Estimates for ideal, clean interfaces

When CoAl(110) deposited on wurtzite-structured GaN(10−10) is calculated with estimated r2SCAN+rVV10 (remark: this method failed its lab check), the ideal work of separation (W_sep) is 2.2 J/m². We ran estimated r2SCAN+rVV10 on a V3Ge(100) (Pm-3n)/AlF3(10-14) (R-3c) stack (remark: this method failed a lab check: work of separation) and found that its separation work is 1 J/m². We ran estimated r2SCAN+rVV10 on Fm-3m HfC(100) on I4/mcm Ir3Si(101) and found that its separation work is 3.4 J/m². When a Nb5Si3(101) (I4/mcm)/Au(111) (Fm-3m) stack is calculated with estimated r2SCAN+rVV10, the separation work is 3.1 J/m². We ran estimated r2SCAN+rVV10 on C2/m CuAl(11-2) on Fd-3m PrMg2(110) and found that its separation work is 2.7 J/m². We ran estimated r2SCAN+rVV10 on Fm-3m Co2MnAl(100) on P42/nmc ZrO2(001) (remark: this method failed a lab check: work of separation) and found that its separation work is 2 J/m². When a Na(110) (Im-3m)/Nb3Se4(10-10) (P63/m) stack is calculated with estimated r2SCAN+rVV10, the separation work is 1.2 J/m². We ran estimated r2SCAN+rVV10 on a Fe3Al(110) (Fm-3m)/PtS(101) (P42/mmc) stack (remark: this method failed a lab check: work of separation) and found that its separation work is 2.8 J/m². When a Pd(100) (Fm-3m)/NbAs(101) (I41md) stack is calculated with estimated r2SCAN+rVV10, the separation work is 3.7 J/m². We ran estimated r2SCAN+rVV10 on Im-3m Ta(110) on Fm-3m Ir2P(111) and found that its separation work is 4.9 J/m². We ran estimated r2SCAN+rVV10 on Na(110) on SnO2(100) (rutile structure) (remark: this method failed a lab check: a work of adhesion's change between two substrates) and found that its ideal work of separation (W_sep) is 1.6 J/m². We ran estimated r2SCAN+rVV10 on a Ge(111) (Fd-3m)/Gd3BiO3(20-1) (C2/m) stack and found that its separation work is 2 J/m². When a FeAl6(001) (Cmcm)/AlGaN2(010) (Pmc21) [wurtzite (10-10)] stack is calculated with estimated r2SCAN+rVV10 (remark: this method failed a lab check: work of separation), the separation work is 2.3 J/m². We ran estimated r2SCAN+rVV10 on a Ti8C5(01-15) (R-3m)/TiB2(0001) (P6/mmm) stack and found that its separation work is 4.8 J/m². We ran estimated r2SCAN+rVV10 on Pm-3m NdCd(111) on P6/mmm YCu5(11-21) and found that its separation work is 2.4 J/m². We ran estimated r2SCAN+rVV10 on a KH(100) (Fm-3m)/GaP(110) (F-43m) stack and found that its separation work is 0.5 J/m². We ran estimated r2SCAN+rVV10 on P63/mcm Hf5Al3N(0001) on P63/mmc Hf2S(10-10) and found that its separation work is 2.9 J/m². We ran estimated r2SCAN+rVV10 on a ThO2(111) (Fm-3m)/AlP(111)A (F-43m) stack and found that its separation work is 1.6 J/m². When a TiSi(001) (Pnma)/Cr3Si(110) (Pm-3n) stack is calculated with estimated r2SCAN+rVV10, the separation work is 4.5 J/m². When Fd-3m NdMg2(110) on P-3m1 MgCl2(0001) is calculated with estimated r2SCAN+rVV10 (remark: this method failed a lab check: work of separation), the separation work is 0.2 J/m². We ran estimated r2SCAN+rVV10 on a Ti(0001) (P63/mmc)/ScAlN2(100) (Pmc21) [wurtzite (11-20)] stack (remark: this method failed a lab check: work of separation) and found that its separation work is 3.8 J/m². We ran estimated r2SCAN+rVV10 on a V(111) (Im-3m)/C(0001) (P63/mmc) stack and found that its separation work is 1.6 J/m². When Cmce LaOS(110) on Pmn21 AgCu2PS4(010) is calculated with estimated r2SCAN+rVV10, the separation work is 0.7 J/m². When a LaBi(100) (Fm-3m)/Na2PtO2(001) (Immm) stack is calculated with estimated r2SCAN+rVV10 (remark: this method failed a lab check: work of separation), the separation work is 1 J/m². We ran estimated r2SCAN+rVV10 on Fm-3m Ni(111) on P6322 BaAl2O4(0001) (remark: this method failed a lab check: work of separation) and found that its separation work is 1.2 J/m². We ran estimated r2SCAN+rVV10 on a LaGa2(10-12) (P6/mmm)/KNdS2(10-14) (R-3m) stack (remark: this method failed a lab check: work of separation) and found that its separation work is 1.1 J/m². When Pd(111) deposited on fluorite-structured NiSi2(111) is calculated with estimated r2SCAN+rVV10 (remark: this method has passed no lab check, and failed one on pairs that react), the ideal work of separation (W_sep) is 4.2 J/m². We ran estimated r2SCAN+rVV10 on an Ir3Si(110) (I4/mcm)/SnO(001) (P4/nmm) stack (remark: this method failed a lab check: work of separation) and found that its separation work is 2.5 J/m². We ran estimated r2SCAN+rVV10 on a GaSe(0001) (P-6m2)/RbHoO2(10-11) (R-3m) stack and found that its separation work is 0.3 J/m². We ran estimated r2SCAN+rVV10 on a NbGa3(101) (I4/mmm)/CaGeN2(110) (I-42d) stack (remark: this method failed a lab check: work of separation) and found that its separation work is 2 J/m². When P6/mmm NbB2(10-11) on Im-3 IrAs3(110) is calculated with estimated r2SCAN+rVV10 (remark: this method failed a lab check: work of separation), the separation work is 1.9 J/m². When a Zr5Te6(11-20) (P-3m1)/Nb(110) (Im-3m) stack is calculated with estimated r2SCAN+rVV10, the separation work is 2.7 J/m².